Estimates, from a fitted model

Columns: ML-estimated C_44 [gigapascals]; ML-estimated hardness [GPa]; ML-estimated melting temperature [K]; ML-estimated thermal conductivity [W/(m K)]
GaPd3 [Pm-3m, no. 221] = 81, 2.9, 1457, 38.3
NaBaF3 = 28.7, 1.0, 1278, 2.69
Y0.8Tm0.2 = 25.9, 0.49, 1603, 10.9
Li0.2Na0.8 = 4.89, 0.10, 371, 89
NaCaNbF8 = 17.3, 2.3, 814, 1.24
La2Pd2Si = 28.9, 4.2, 1435, 7.6
LuNbVCuAu = 49.9, 5.1, 1441, 13.4
Al0.6675Ge0.2225Cu2 = 61, 6.3, 1143, 50
DySbO4 = 66, 7.0, 2059, 5.6
Mn0.98Mg0.01Ca0.01C0.9Ta0.1O3 = 41.5, 2.8, 1351, 3.49
RbNa3Nb3Cl19 = 7.3, 1.0, 607, 0.74
Ta1.8Mn1.2 = 84, 11, 2175, 17.4
CsCuF3 = 16.7, 2.1, 964, 1.28
Mn3.4Sn0.6 = 76, 4.6, 1351, 5.9
Cd7SnAs4Br6 = 14.4, 1.5, 878, 0.83
Rb4V5CdIO15 = 17.0, 3.1, 1052, 1.17
Os0.98Fe0.02 = 273, 5.9, 3196, 91
Cs2KBiBr6 = 6.7, 0.51, 912, 0.308
Fe2.925Ca0.077Pb0.0041Mg0.069Al1.9Si3O12 [Ia-3d, no. 230] = 92, 14, 1735, 4.37
Zr0.76Ti0.24 = 34.4, 2.0, 1707, 16.6
TeC2N2O2 = 6.4, 1.9, 471, 2.15
Pd3Si = 71, 4.6, 1529, 10.1
Lu2Sc3Ag4 = 42.3, 1.9, 1363, 34.4
Hg(HO)2 = 7.1, 1.5, 556, 2.55